Estimated by a model fitted to DFT

Crystal  Method  Remark  W_sep [J/m^2]
cubic ZrRh3(100) on CsCl-type TbMg(100)  surrogate r²SCAN+rVV10  -  4.45
B2 ThTe(110) on pyrite-type PdSb2(110)  surrogate r²SCAN+rVV10  -  1.98
Fm-3m Co2FeAl(111) on P63/mmc ZrNi3(0001)  surrogate r²SCAN+rVV10  -  3.88
orthorhombic PtGe(101) on orthorhombic Sb2S3(101)  surrogate r²SCAN+rVV10  this method failed a lab check: work of separation  0.98
hexagonal Nb2AlC(0001) on half-Heusler NbFeSb(100)  surrogate r²SCAN+rVV10  this method failed a lab check: work of separation  3.87
CsCl-type TiTc(111) on cubic Cs2PbCl6(111)  surrogate r²SCAN+rVV10  this method failed a lab check: work of separation  2.27
tetragonal Hf2Ge(211) on α-Co2Si(001)  surrogate r²SCAN+rVV10  -  3.9
face-centered cubic Pd(100) on orthorhombic Bi2MoO6(100)  surrogate r²SCAN+rVV10  this method failed a lab check: work of separation  1.3
hexagonal VB2(10-12) on monoclinic MgGeO3(110)  surrogate r²SCAN+rVV10  this method failed a lab check: work of separation  1.49
hexagonal close-packed Lu(10-11) on cubic MgPd(110)  surrogate r²SCAN+rVV10  -  2.64
Fm-3m Ir(111) on Fm-3m Co(100)  surrogate r²SCAN+rVV10  -  4.91
body-centered cubic W(100) on orthorhombic Nb2B3(010)  surrogate r²SCAN+rVV10  -  7.64
cubic TaIr3(111) on B2 LiTl(111)  surrogate r²SCAN+rVV10  -  2.8
cubic LuPd(110) on cubic NiAl(110)  surrogate r²SCAN+rVV10  -  2.86
I4/mmm HfH2(101) on P63/mmc Hf3Al3C5(0001)  surrogate r²SCAN+rVV10  -  3.15
Pb(111)–V2C(111) interface  surrogate r²SCAN+rVV10  this method has passed no lab check, and failed one on pairs that react  2.05
cubic LaMg2(111) on NaCl-type HgPo(110)  surrogate r²SCAN+rVV10  -  2.42
monoclinic Cu6Sn5(001) on orthorhombic Na3AgO2(001)  surrogate r²SCAN+rVV10  this method failed a lab check: work of separation  1.12
tetragonal CrO2(100) on tetragonal Y2BiO2(001)  surrogate r²SCAN+rVV10  -  3.43
orthorhombic CrB(021) on face-centered cubic Pb(100)  surrogate r²SCAN+rVV10  -  2.58
bct In(110) on tetragonal BaO2(110)  surrogate r²SCAN+rVV10  this method failed a lab check: work of separation  0.46
δ-TaNi3(001) on cubic SrPd2(111)  surrogate r²SCAN+rVV10  -  2.47
orthorhombic Zn2SnO4(010) [spinel (110)] on monoclinic LuNbO4(010)  surrogate r²SCAN+rVV10  -  1.26
Pu2C3-type Y2C3(110) on pyrite CuS2(110)  surrogate r²SCAN+rVV10  -  3.25